The neutral Te vacancy in Ag2HgSnTe4 (I-42m) (tellurium-rich environment) was studied in ML-r2SCAN, where its formation enthalpy equals 1.35 eV.